Surrogate-model predictions

At the ML-HSE06 level, Ni on Hf's site next to a vacancy of Hf in monoclinic HfO2 (space group P21/c) shows a pair binding energy for (Ni_Hf-V_Hf)[7−] formed from Ni_Hf[3−] + V_Hf[4−] (isolated defects minus complex) of -1.38 eV. According to estimated HSE06, the lutetium-manganese pair (Lu_Ga–Mn_Ga) in wurtzite gallium nitride has a pair binding energy for (Lu_Ga-Mn_Ga)[0] formed from Lu_Ga[0] + Mn_Ga[0] (isolated defects minus complex) of 0.22 eV. According to ML-HSE06, the calcium-magnesium pair (Ca_Zr–Mg_Zr) in monoclinic zirconia (space group P2_1/c) has a pair binding energy for (Ca_Zr-Mg_Zr)[2−] formed from Ca_Zr[2−] + Mg_Zr[0] (isolated defects minus complex) of 0.81 eV. According to ML-predicted HSE06, interstitial C next to interstitial O in alpha-Al2O3 (space group R-3c) has a pair binding energy for (C_i-O_i)[4+] formed from C_i[4+] + O_i[0] (isolated defects minus complex) of 0.82 eV. At the surrogate HSE06 level, the nitrogen-phosphorus pair (N_Si–P_C) in 4H-silicon carbide shows a pair binding energy for (N_Si-P_C)[1+] formed from N_Si[0] + P_C[1+] (isolated defects minus complex) of 1.3 eV.